# Values estimated by a neural network

- Ti₃V₂Ga₄O₁₇ in No. 34: ML-DFT (r2SCAN) enthalpy of formation -2.61 eV per atom
- NbFe₂Bi₂Te₄S₃ in No. 123: ML-r2SCAN+rVV10 enthalpy of formation -0.35 eV per atom